Estimates for ideal, clean interfaces

NbAu2(10-10) [P6/mmm]/Sr(10-10) [P63/mmc] interface by estimated r²SCAN+rVV10 → interfacial work of separation 2.66 J/m2
TaO2(110) [P42/mnm]/Tc(0001) [P63/mmc] interface by estimated r²SCAN+rVV10 → interfacial work of separation 2.43 J/m2
Pd7Se2(10-1) [P21/c]/Zr3Si(100) [P42/n] interface by estimated r²SCAN+rVV10 → interfacial work of separation 4.31 J/m2
Nb3S4(10-10) [P63/m]/PtSe2(0001) [P-3m1] interface by estimated r²SCAN+rVV10 → interfacial work of separation 1.16 J/m2
Fm-3m KF(100) on Fm-3m MnS(100) by estimated r²SCAN+rVV10 → interfacial work of separation 0.7 J/m2
Fe3Al2Si4(010) [Cmcm]/Ga2O3(01-12) [R-3c] interface by estimated r²SCAN+rVV10 (remark: this method failed a lab check: work of separation) → interfacial work of separation 1.91 J/m2
Tm(0001) [P63/mmc]/IrSi(101) [Pnma] interface by estimated r²SCAN+rVV10 → interfacial work of separation 4.02 J/m2
TiSi(001) [Pnma]/Co(100) [Fm-3m] interface by estimated r²SCAN+rVV10 → interfacial work of separation 3.8 J/m2
TmAu(110) [Pm-3m]/Ca2Ta2O7(110) [Fd-3m] interface by estimated r²SCAN+rVV10 (remark: this method failed a lab check: work of separation) → interfacial work of separation 1.42 J/m2
V3B4(001) [Immm]/TbAs(100) [Fm-3m] interface by estimated r²SCAN+rVV10 → interfacial work of separation 2.99 J/m2
Nb(110) [Im-3m]/YScO3(001) [Pnma] interface by estimated r²SCAN+rVV10 (remark: this method failed a lab check: work of separation) → interfacial work of separation 2.22 J/m2
AlSb(110) [F-43m]/Li3NbO4(110) [I-43m] interface by estimated r²SCAN+rVV10 → interfacial work of separation 0.67 J/m2
Pm-3m HoTl(110) on Fm-3m YH2(111) by estimated r²SCAN+rVV10 → interfacial work of separation 1.48 J/m2
Ti6O(10-10) [P-31c]/FePt(001) [P4/mmm] interface by estimated r²SCAN+rVV10 → interfacial work of separation 5.08 J/m2
Ga(010)/rutile-type OsO2(101) interface by estimated r²SCAN+rVV10 (remark: this method has passed no lab check, and failed one on pairs that react) → interfacial work of separation 2.19 J/m2
Pm-3m LuPd(110) on Pnma Co2Si(101) by estimated r²SCAN+rVV10 → interfacial work of separation 3.69 J/m2
Fm-3m Au(111) on F-43m ScNiBi(110) by estimated r²SCAN+rVV10 (remark: this method failed a lab check: work of separation) → interfacial work of separation 2.04 J/m2
P6/mmm ThNi2(0001) on Fd-3m SrPd2(111) by estimated r²SCAN+rVV10 → interfacial work of separation 2.57 J/m2
Pm-3m SrHg(100) on Fm-3m NbN(100) by estimated r²SCAN+rVV10 → interfacial work of separation 1.25 J/m2
ScPt3(100) [Pm-3m]/ThTe(111) [Pm-3m] interface by estimated r²SCAN+rVV10 → interfacial work of separation 3.95 J/m2
I4/mmm TiAl3(101) on Im-3m Li(110) by estimated r²SCAN+rVV10 → interfacial work of separation 1.99 J/m2
MoC(10-10) [P-6m2]/BaMoO3(111) [Pm-3m] interface by estimated r²SCAN+rVV10 → interfacial work of separation 3.88 J/m2
Cu(100) [Fm-3m]/Bi2Te2Se(0001) [R-3m] interface by estimated r²SCAN+rVV10 (remark: this method failed a lab check: work of separation) → interfacial work of separation 1.05 J/m2
HoTl(111) [Pm-3m]/V2AlC(0001) [P63/mmc] interface by estimated r²SCAN+rVV10 → interfacial work of separation 3.06 J/m2